Within ML-r2SCAN+rVV10, lithium ethanethiolate (C2H5LiS) in P2_1/c, #14 (300 K) is found to have a heat-capacity-weighted anharmonic phonon linewidth as a percentage of frequency of 6.25.